# ML estimates for materials that may not exist

formula  symmetry  method  remark  predicted bandgap energy [eV]
Cr₆Ga₁₁HfTb₃  P-31m, no. 162  ML-r²SCAN  4f levels left out  0.0
CuPtS4  P21/c  ML-r²SCAN  -  0.0
Bi₄NaO₁₄Pu₂  P-1, no. 2  ML-r²SCAN  -  0.9
BaFO₄Re  C2/m, no. 12  ML-r²SCAN  -  4.4
YLu3Cl4O4  P-31m  ML-TASK  -  6.2
C₄Mo₃Re₂  R3m, no. 160  ML-r²SCAN  -  0.0
GaGe₆Si₂  P4/mbm, no. 127  ML-r²SCAN  -  0.0
Cu₄H₁₂N₄O₂₀Re₅  Pc, no. 7  ML-r²SCAN+U  -  1.2
Cr₂STe₂  Pbcn, no. 60  ML-r²SCAN+rVV10  -  0.0
CaPt₂Ti₃  P6/mmm, no. 191  ML-r²SCAN  -  0.0
Ga₁₃Ir₃  P-6m2, no. 187  ML-r²SCAN  -  0.0
CsLaS₄Si  P2₁/m, no. 11  ML-r²SCAN+rVV10  -  3.1
Hf₃OS₅  Cm, no. 8  ML-r²SCAN+rVV10  -  1.6
EuO₆ScSm₂  P-1, no. 2  ML-r²SCAN+U  4f levels left out  1.0
Ca2Sn3Ga5  Cmc21  ML-r²SCAN  -  0.0
GaLiO₄Si  Pm, no. 6  ML-r²SCAN  -  4.6